Rough figures, taken from calculations and perturbed at random

* 4H-SiC, C–As complex (C(i)–As(Si)): approximate HSE06 binding energy of the complex for neutral pair from neutral constituents (positive = bound) 0.87 eV
* monoclinic HfO2 (P21/c), Lu on Hf's site next to Ta on Hf's site: approximate HSE06 binding energy of the complex for Fermi energy at mid-gap (positive = bound) 0.43 eV
* monoclinic ZrHfO4 (#7), Sr–N complex (Sr(Hf)–N(O)), chemically ordered alloy: approximate HSE06 binding energy of the complex for N(O)⁺¹ + Sr(Hf)⁻² → (N(O)–Sr(Hf))⁻¹ (positive = bound) 0.43 eV
* monoclinic ZnGaInO4 (#10), vacancy–Ga complex (Vac(Zn)–Ga(Zn)), chemically ordered alloy: approximate HSE06 (remark: the host may rearrange around v_Zn(0)) binding energy of the complex for neutral pair from neutral constituents (positive = bound) 2.69 eV
* wurtzite ZnO (#186), H–Ga complex (H(i)–Ga(Zn)): approximate HSE06 binding energy of the complex for Ga(Zn)⁺¹ + H(i)⁺¹ → (Ga(Zn)–H(i))⁺² (positive = bound) 0.01 eV
* diamond cubic Si (#227), Cl–Sb complex (Cl(i)–Sb(Si)): approximate HSE06 binding energy of the complex for neutral pair from neutral constituents (positive = bound) 0.61 eV
* α-quartz SiO2, F–Zr complex (F(i)–Zr(Si)): approximate HSE06 (remark: Zr_Si–F_i can rearrange into a lower defect; F_i can rearrange into a lower defect) binding energy of the complex for Zr(Si)⁰ + F(i)⁰ → (Zr(Si)–F(i))⁰ (positive = bound) 1.32 eV
* rhombohedral LaAlO3 (R-3c), Mg on Al's site next to interstitial H: approximate HSE06 binding energy of the complex for Mg(Al)⁻¹ + H(i)⁻¹ → (Mg(Al)–H(i))⁻² (positive = bound) 0.29 eV
* alpha-GaN, Sc–Sc complex (Sc(Ga)–Sc(Ga)): approximate HSE06 binding energy of the complex for Sc(Ga)⁰ + Sc(Ga)⁰ → (Sc(Ga)–Sc(Ga))⁰ (positive = bound) 0.31 eV
* wurtzite AlN (#186), H–Sc complex (H(i)–Sc(Al)): approximate HSE06 binding energy of the complex for neutral pair from neutral constituents (positive = bound) -0.26 eV
* α-Al2O3, Zn–Zn complex (Zn(Al)–Zn(Al)): approximate HSE06 binding energy of the complex for Zn(Al)⁻¹ + Zn(Al)⁻¹ → (Zn(Al)–Zn(Al))⁻² (positive = bound) -0.68 eV
* β-Ga2O3 (C2/m), Mg on Ga's site next to S on O's site: approximate HSE06 binding energy of the complex for Mg(Ga)⁻¹ + S(O)⁺² → (Mg(Ga)–S(O))⁺¹ (positive = bound) 0.85 eV
* zinc-blende InP (F-43m), O on P's site next to P on In's site: approximate HSE06 binding energy of the complex for O(P)⁺¹ + P(In)⁺² → (O(P)–P(In))⁺³ (positive = bound) 0.23 eV
* cubic GaAs, Se–N complex (Se(As)–N(As)): approximate HSE06 binding energy of the complex for neutral pair from neutral constituents (positive = bound) -0.13 eV
* cubic Y2O3 (Ia-3), F on O's site next to interstitial H: approximate HSE06 binding energy of the complex for F(O)⁻¹ + H(i)⁻¹ → (F(O)–H(i))⁻² (positive = bound) -0.21 eV
* cubic In2O3, O–Sn complex (O(i)–Sn(In)): approximate HSE06 binding energy of the complex for Sn(In)⁺¹ + O(i)⁻² → (Sn(In)–O(i))⁻¹ (positive = bound) 0.85 eV